Machine-learning estimates for known or invented materials.

| crystal | space group | case | method | remark | result |
|---|---|---|---|---|---|
| BaYNiO4 | Pnma | - | ML-r2SCAN+U | without LO-TO splitting | maximum zone-center phonon frequency (no LO-TO splitting) 657 cm^-1 |
| In0.4375Al0.5625As/Al0.5Ga0.5As0.25Sb0.75 on InP(001) | - | - | ML-HSE06 + spin-orbit coupling | this method failed a lab check | VBM of the first layer relative to the second layer -0.76 eV |
| tetragonal NbAs(001) contact on hexagonal MoSe₂(0001) | - | - | ML-r2SCAN+rVV10 with HSE06 band edges | this method failed a lab check | n-type barrier height 0.56 eV |
| K4ZnW3O12 | P-1 | (012) surface | ML-r2SCAN | - | ionisation energy 6.07 eV |
| ordered Si₀.₂₅Sn₀.₂₅Ge₀.₅ | #31 | - | ML-r2SCAN | - | α_V/3 at 300 K 6.1 ppm/K |
| Zn₀.₆₃W₀.₂₁Si₀.₁₆Ox glass | - | - | ML-r2SCAN with HSE06's shift | a learned potential made the glass; this method failed a lab check | predicted Tauc gap 4.07 eV |
| TeMoO₆(11-20) surface | #143 | - | ML-r2SCAN | - | surface energy per unit area 0.87 J/m² |
| B₀.₄₄Si₀.₄₃Ti₀.₁₃Ox glass | - | - | ML-r2SCAN+rVV10 | a learned potential made the glass | Young's modulus 43.2 GPa |
| In₀.₁₈₇₅Al₀.₂₅Ga₀.₅₆₂₅As/In₀.₃₇₅Ga₀.₆₂₅As₀.₀₆₂₅P₀.₉₃₇₅ heterojunction grown on AlP(001) | - | - | ML-HSE06 + spin-orbit coupling | this method failed a lab check | CBM of the second layer relative to the first layer 0.09 eV |
| BaGe3O4 | P-62c | - | ML-r2SCAN | - | r2SCAN electronic dielectric constant 4.78 |
| β-Ga₁.₇₅Al₀.₂₅O₃/β-In₀.₅Al₀.₅GaO₃ heterojunction grown on β-Al₀.₅Ga₁.₅O₃(−201) | - | - | an ML model of a dielectric-dependent hybrid + spin-orbit coupling | this method failed a lab check | CBM of the second layer relative to the first layer -0.14 eV |
| CaAg₃In₄ | #123 | - | ML-r2SCAN | - | rigidity modulus 17.1 GPa |
| amorphous Hf76Al20Ti4 oxide | - | - | ML-r2SCAN+rVV10 | a learned potential made the glass | gravimetric density 8.34 g cm⁻³ |
| In₀.₅₆₂₅Al₀.₄₃₇₅As₀.₁₈₇₅P₀.₇₅Sb₀.₀₆₂₅/Ga₀.₆₈₇₅In₀.₃₁₂₅P heterojunction grown on Hg₀.₃₁₂₅Mg₀.₆₈₇₅S(110) | - | - | ML-HSE06 + spin-orbit coupling | this method failed a lab check | CBM of the second layer relative to the first layer -0.15 eV |
| bismuth(III) selenide (Bi₂Se₃) | #62 | Fe dopant on a Bi site | ML-HSE06 | further charges may be stable | trap level E_t − E_v (0/-) 0.57 eV |
| gallium zinc indium oxide glass (Ga₀.₄₂Zn₀.₃₇In₀.₂₁O₁.₃₁₅) | - | - | ML-r2SCAN+rVV10 | a learned potential made the glass | Young's modulus 102 GPa |
| GaN(0001) contacted by Ti₄P₃ | - | - | ML-r2SCAN | - | interface energy per unit area 0.51 J/m² |
| Cr₂CoPd₉(103) surface | #123 | - | ML-RPBE | - | E_ads(H) from RPBE -0.39 eV |
| AlTi(BS3)2 | P2/c | - | ML-r2SCAN+U | - | B_0 40.8 GPa |
| NaNb₉C₆S₆ | #162 | - | ML-r2SCAN | - | predicted band gap 0.00 eV |
| Al₀.₇₁Si₀.₁₇Zr₀.₁₂Ox glass | - | - | ML-r2SCAN+rVV10 | a learned potential made the glass | Young's modulus 136 GPa |
| Ti₃La/amorphous SiO₂ | - | - | ML-r2SCAN | a learned potential made the glass; this method failed a lab check | gate electrode EWF 3.16 eV |
| Pd2O3 | P21/c | - | ML-r2SCAN+U | - | hole effective mass m_h* 1.99 m_0 |
| Sr₈CuTe₄Se₃ | #59 | - | ML-r2SCAN+rVV10 | - | Drude plasma energy ħΩ_p 1.41 eV |